formula; symmetry; system; method; remark; result
crystalline MoAlN₂/ZrO₂ stack; -; -; ML-r2SCAN; "a learned potential made the glass; this method failed a lab check"; WF_eff 3.65 eV
Pt(001)/Ca-terminated CaZrO₃(010) interface; -; -; ML-r²SCAN+rVV10 with HSE06 band edges; -; Schottky barrier to the conduction band 2.54 eV
Ag2CuPO4; P1; interstitial O; ML-r²SCAN with HSE06 band edges; further charges may be stable; (0/1−) acceptor level above the valence band 0.95 eV
DyEr₇Rh₈S₂₄; No. 62; substitutional oxygen impurity at the sulfur site; ML-r²SCAN+rVV10 with HSE06 band edges; "further charges may be stable; 4f levels left out"; (1+/0) donor level above the valence band 0.10 eV
CsPaGeO5; C2/c; -; ML-r2SCAN; -; electron effective mass 37 m_0
Ba₂LaAl₁₅Cu₂Pd₂; No. 156; migration of the copper interstitial, path: the easiest; ML-r²SCAN on a learned potential's paths; -; migration energy ΔEm 0.66 eV
MgSiAs₂; No. 112; (001) slab, from the bulk band edges; ML-r²SCAN+rVV10; -; ionization energy 5.34 eV
ScPt(111) contact on BaF₂(111); -; -; ML-r²SCAN+rVV10 with HSE06 band edges; this method failed a lab check; Schottky barrier to the conduction band 2.09 eV
ordered Rb₀.₅K₀.₅CdP; No. 164; -; ML-r²SCAN+rVV10; -; effective mass (holes) 0.40 m_0
MgAl₂SiP₄; No. 19; -; ML-HSE06; -; high-frequency dielectric constant 7.41
BaZn₂Ge₂O₇; No. 63; -; ML-r2SCAN; -; high-frequency dielectric constant 3.18
H-terminated diamond(111) contacted by NbSn₂; -; -; ML-r2SCAN; -; γ_int -0.06 J/m²